Q: What does ML-r2SCAN+rVV10 give for amorphous Ge-Se-Te-Si (27 at.% Se, 24 at.% Te and 19 at.% Si, balance Ge) (remark: a learned potential made the glass)?
A: The mean coordination number is 3.0.

Task: estimate the ML-r²SCAN result for Al4 Cr1 S14 Te2 Ti7 in C2/m, #12.
Answer: ferromagnetic stabilization energy relative to the lowest competing magnetic order -3 meV per magnetic atom

Task: estimate the ML-r2SCAN+rVV10 result for Ba3As in R-3m.
Answer: density 3.63 g/cm^3

Q: What does ML-r²SCAN give for Bi1 Ge2 La5 in I4/mcm, #140?
A: The transverse wave speed c$_T$ is 1.91 km/s.

Task: estimate the ML-r2SCAN+U result for Ca2 Co1 Nb1 O6 in Fm-3m, #225 (at 300 K).
Answer: κ$_{lat}$ (grain size 100 nm) 5.4 W m⁻¹ K⁻¹

Task: estimate the ML-r²SCAN result for Ir1 Mg1 Pt1 Ti1 in F-43m, #216.
Answer: optical reflectivity R at 633 nm 48.7 %

Task: estimate the ML-r²SCAN result for YMg8Zn4 in Pc.
Answer: spin-orbit-corrected formation energy per atom -0.14 eV per atom

Q: What does ML-r2SCAN+rVV10 shifted to the HSE06 gap give for Tl2SrMgCl6 in R-3?
A: The predicted onset energy in excess of the band gap E$_g$ is 0.097 eV.

Task: estimate the ML-r²SCAN result for Mg1 O4 Te1 in I-4, #82.
Answer: r2SCAN band gap without spin-orbit coupling 3.83 eV

Q: What does ML-r²SCAN give for Cr7 Fe1 in Im-3m, #229?
A: The net magnetization is 0.052 T.

Task: estimate the ML-r²SCAN result for C2 In1 Sm3 W9 in P2$_1$/c, #14.
Answer: interband contribution to ε$_2$ at 1.5 eV 28.8

Task: estimate the ML-r2SCAN+rVV10 result for monoclinic Te$_2$O$_5$(001) with a monoclinic MgWO$_4$(110) overlayer.
Answer: interface dipole potential step ΔV 0.23 eV

Task: estimate the ML-r²SCAN result for As1 Ba1 Rh1 in I4/mmm, #139.
Answer: width of the hyperbolic region 0.000 eV

Q: What does ML-r²SCAN give for Eu2GeS4 in P21/m?
A: The electron polaron effective mass is 0.84 m₀.

Task: estimate the ML-r²SCAN result for Ca3 N6 Sn1 Ti2 in C2/m, #12 (at 300 K).
Answer: percentage contribution of four-phonon processes to the scattering of heat-carrying phonons 13.0

Task: estimate the ML-r²SCAN result for VRu3Rh2Ir2 in Fmmm.
Answer: maximum Drude plasma frequency 6.32 eV